## SnPt5Hf in P4/mmm
ML-r²SCAN results
estimated E_gap: 0.00 eV

## Co3O4(ONa)2 in I41/a
ML-r2SCAN+U results
B_0: 126 GPa